# Predictions of a model fitted to DFT for real and hypothetical materials (not calculations)

1. Tm2Si2O7 [P41212], (001) surface: ML-r²SCAN ΔE_H2O* (r2SCAN) -1.31 eV
2. Pt2HfSi [Cmcm], (112) surface: ML-r²SCAN r²SCAN adsorption energy of C 2.64 eV
3. Ag3AuIn2 (010) surface [Cmmm, no. 65]: ML-RPBE E_ads of OH (RPBE) 0.44 eV
4. Ti3Mo2Ge3 (10-10) surface [P63/mcm, no. 193]: ML-RPBE RPBE-calculated nitrogen adsorption energy ΔE_N* -1.78 eV
5. TmNiRhAs2 [P4/nmm], (001) surface: ML-RPBE RPBE-calculated oxygen adsorption energy ΔE_O* -0.39 eV
6. Zn2Ti4N3 [P-3m1], (10-10) surface: ML-RPBE RPBE-calculated hydrogen adsorption energy ΔE_H* -0.72 eV
7. CeMgSb [I4/mmm], (101) surface: ML-RPBE RPBE-calculated hydrogen adsorption energy ΔE_H* -0.55 eV
8. Mo3TeS5 (110) surface [Cmc21, no. 36]: ML-RPBE RPBE-calculated oxygen adsorption energy ΔE_O* 0.00 eV
9. Li2La2Zn2Te3O3 (101) surface [Cm, no. 8]: ML-RPBE E_ads of CH3 (RPBE) 1.25 eV
10. YMn4B4 [P2/c], (101) surface: ML-r²SCAN ΔE_H2O* (r2SCAN) -1.01 eV
11. CaPd4As3 (102) surface [P4/mmm, no. 123]: ML-RPBE RPBE-calculated hydrogen adsorption energy ΔE_H* 0.24 eV
12. CuRhSnS4 (011) surface [Imma, no. 74]: an ML model of the study of adsorption in HSE06 (starting from r2SCAN's structures) adsorption energy E_ads of N at the HSE06 level 1.46 eV
13. titanium dioxide (111) surface [P21/c, no. 14]: an ML model of the study of adsorption in HSE06+D4 (starting from r2SCAN's structures) HSE06-D4 E_ad of F 1.16 eV
14. Ba5Ca3PuPa2P7 (010) surface [Pmmm, no. 47]: an ML model of the study of adsorption in HSE06 (starting from r2SCAN's structures) adsorption energy E_ads of H at the HSE06 level -0.74 eV
15. Ir7Sn (111) surface [Fm-3m, no. 225]: ML-RPBE RPBE-calculated nitrogen adsorption energy ΔE_N* -0.12 eV
16. Sc5ZrIn4 (001) surface [P4/nmm, no. 129]: an ML model of the study of adsorption in HSE06+D4 (starting from r2SCAN's structures) HSE06-D4 E_ad of S -3.69 eV
17. GePt3 (111) surface [Pm-3m, no. 221]: ML-RPBE RPBE-calculated carbon adsorption energy ΔE_C* 2.74 eV
18. ordered Ba0.5Sr0.5Al (150) surface [Cmcm, no. 63]: ML-RPBE E_ads of CO (RPBE) -1.04 eV
19. Rh3P [I-4], (110) surface: ML-RPBE RPBE-calculated nitrogen adsorption energy ΔE_N* 0.46 eV
20. lanthanum hexaboride (111) surface [Pm-3m, no. 221]: an ML model of the study of adsorption in HSE06+D4 (starting from r2SCAN's structures) HSE06-D4 E_ad of Cl -1.75 eV
21. SrCo2Sb2 (103) surface [I4/mmm, no. 139]: ML-RPBE RPBE-calculated hydrogen adsorption energy ΔE_H* 0.24 eV
22. CdFe3 [Pm-3m], (111) surface: ML-RPBE RPBE-calculated nitrogen adsorption energy ΔE_N* -0.64 eV
23. Ga4SnAs3 (111) surface [P-43m, no. 215]: ML-RPBE RPBE-calculated hydrogen adsorption energy ΔE_H* -0.18 eV
24. ThNi4Ag (111) surface [F-43m, no. 216]: an ML model of the study of adsorption in HSE06 (starting from r2SCAN's structures) adsorption energy E_ads of S at the HSE06 level -2.60 eV